Machine-learning estimates, not calculations

- monoclinic hafnium(IV) oxide [P2_1/c], Ti-Nb pair (Ti_Hf–Nb_Hf): ML-DFT-HSE06 binding energy Eb (positive means attraction) for Nb_Hf^- + Ti_Hf^- -> (Nb_Hf-Ti_Hf)^2- -0.17 eV
- α-aluminum(III) oxide, W-Ge pair (W_Al–Ge_Al): ML-estimated DFT-HSE06 (remark: shallow levels aren't counted) (0/-) thermodynamic transition level above the valence band edge 5.69 eV
- monoclinic zirconium(IV) oxide, Sc-K pair (Sc_Zr–K_Zr): ML-DFT-HSE06 (remark: shallow levels aren't counted) (-/2-) thermodynamic transition level above the valence band edge 1.29 eV
- 4H-carborundum [P6_3mc], Zn-B pair (Zn_Si–B_Si): ML-predicted DFT-HSE06 binding energy Eb (positive means attraction) for B_Si^0 + Zn_Si^0 -> (B_Si-Zn_Si)^0 0.57 eV
- β-gallium sesquioxide, V_Ga-mediated Mn_Ga diffusion, 3- charge state: ML-predicted DFT-HSE06 migration barrier 2.07 eV
- alpha-quartz silicon(IV) oxide, Zn-B pair (Zn_Si–B_Si): surrogate DFT-HSE06 binding energy Eb (positive means attraction) for neutral defects 1.55 eV
- ordered ferroelectric hafnium zirconate, Ar interstitial migration, neutral charge state: ML-estimated DFT-r2SCAN migration barrier 1.57 eV
- wurtzite gallium mononitride, Zr interstitial migration, 3+ charge state: ML-estimated DFT-HSE06 migration barrier 1.78 eV
- zirconium(IV) silicate (ZrSiO4) [I4_1/amd], F-Cd pair (F_O–Cd_Zr): ML-estimated DFT-HSE06 (remark: shallow levels aren't counted) (+/0) thermodynamic transition level above the valence band edge 0.44 eV
- w-aluminium nitride, N-Mn pair (N_i–Mn_Al): estimated DFT-HSE06 binding energy Eb (positive means attraction) for Mn_Al^- + N_i^3- -> (Mn_Al-N_i)^4- -0.81 eV
- zinc-blende ZnSe [F-43m], Li on Zn's site next to P on Zn's site: estimated DFT-HSE06 (remark: shallow levels aren't counted) (0/2-) thermodynamic transition level above the valence band edge 2.15 eV
- diamond cubic Si [Fd-3m], P on Si's site next to interstitial Cu: ML-estimated DFT-HSE06 binding energy Eb (positive means attraction) for P_Si^+ + Cu_i^+ -> (P_Si-Cu_i)^2+ -0.46 eV
- wurtzite zinc monoxide, Pt interstitial migration, 2+ charge state: ML-DFT-r2SCAN migration barrier 1.24 eV
- diamond (carbon), Na-Zr pair (Na_i–Zr_C): estimated DFT-HSE06 (remark: shallow levels aren't counted) (+/-) thermodynamic transition level below the conduction band edge 0.21 eV